Estimated by a model fitted to DFT

We ran ML-r²SCAN+rVV10 on NaHoS2 (10-14) covered by Pt (100) (remark: this method failed a lab check: work of separation) and found that its W_sep is 1.83 J m-2.
We ran ML-r²SCAN+rVV10 on P63/mmc Tc(10-10) on Pm-3m LaZn(110) and found that its W_sep is 3.29 J m-2.
When CrN (100) covered by Ti3AlN (100) is calculated with ML-r²SCAN+rVV10 (remark: this method failed a lab check: work of separation), the W_sep is 4.56 J m-2.
When Im-3m Na(110) on Pnma IrGe(001) is calculated with ML-r²SCAN+rVV10, the W_sep is 1.69 J m-2.